Predictions of a model fitted to DFT for known or invented materials.

With ML-r2SCAN+rVV10, we obtain for Ge$_{8}$S$_{7}$Se (space group P2$_{1}$/c, #14) a hole effective mass m$_{p}$* of 0.8 m₀.